Estimates for ideal, clean interfaces

When CuInS2(101) [I-42d] grown on Ge(110) [Fd-3m] is calculated with surrogate r2SCAN+rVV10, the interface separation energy is 1.2 J/m².